Learned estimates of DFT results for real and hypothetical materials (not first-principles results)

Calculations on Cd₅ZnP (cadmium zinc phosphide) (P4/mmm) with ML-r2SCAN, from the Fermi surface yield a mean plasma frequency of 6.38 eV.